Surrogate-model predictions

* monoclinic zirconium oxide (P2$_1$/c), (Sc$_{Zr}$ + In$_{Zr}$) complex: estimated HSE pairing energy (energy cost of separating the pair) for neutral defects 1.02 eV
* quartz (silicon(IV) oxide) (P3$_2$21), (Be$_{i}$ + As$_{O}$) complex: estimated HSE pairing energy (energy cost of separating the pair) for (As$_{O}$–Be$_{i}$)$^{1-}$ formed from As$_{O}^{1-}$ + Be$_{i}^{0}$ 0.88 eV
* diamond cubic elemental silicon (Fd-3m), (Sr$_{Si}$ + Fe$_{Si}$) complex: ML-estimated HSE pairing energy (energy cost of separating the pair) for (Fe$_{Si}$–Sr$_{Si}$)$^{2+}$ formed from Fe$_{Si}^{1+}$ + Sr$_{Si}^{1+}$ 0.97 eV
* tetragonal strontium titanium oxide (I4/mcm), (C$_{i}$ + Cu$_{Ti}$) complex: ML-estimated HSE pairing energy (energy cost of separating the pair) for (Cu$_{Ti}$–C$_{i}$)$^{2-}$ formed from Cu$_{Ti}^{3-}$ + C$_{i}^{1+}$ 0.94 eV
* hexagonal La2O3 (P-3m1), vacancy of O next to interstitial Ni: ML-predicted HSE pairing energy (energy cost of separating the pair) for (V$_{O}$–Ni$_{i}$)$^{4+}$ formed from V$_{O}^{2+}$ + Ni$_{i}^{2+}$ -0.27 eV
* 4H-carborundum (P6$_3$mc), (In$_{Si}$ + Al$_{Si}$) complex: ML-HSE pairing energy (energy cost of separating the pair) for (Al$_{Si}$–In$_{Si}$)$^{2-}$ formed from Al$_{Si}^{1-}$ + In$_{Si}^{1-}$ -0.49 eV
* hafnon (hafnium(IV) silicate), (H$_{i}$ + C$_{O}$) complex: surrogate HSE pairing energy (energy cost of separating the pair) for neutral defects 4.89 eV
* rutile titanium(IV) oxide, (Ta$_{Ti}$ + Hf$_{Ti}$) complex: ML-predicted HSE pairing energy (energy cost of separating the pair) for neutral defects -0.01 eV
* α-germanium, (N$_{i}$ + Li$_{i}$) complex: estimated HSE pairing energy (energy cost of separating the pair) for (Li$_{i}$–N$_{i}$)$^{0}$ formed from Li$_{i}^{1+}$ + N$_{i}^{1-}$ 1.05 eV
* ferroelectric orthorhombic hafnium dioxide, (V$_{Hf}$ + In$_{Hf}$) complex: surrogate HSE pairing energy (energy cost of separating the pair) for Fermi level at the host's own trapped hole's level 0.66 eV
* zinc-blende SiGe, (Mn$_{i}$ + I$_{Si}$) complex, ordered arrangement of the alloy atoms: ML-HSE pairing energy (energy cost of separating the pair) for Fermi level in the middle of the gap 0.41 eV
* zinc-blende boron nitride, (Cu$_{i}$ + Be$_{B}$) complex: ML-HSE pairing energy (energy cost of separating the pair) for neutral defects 6.25 eV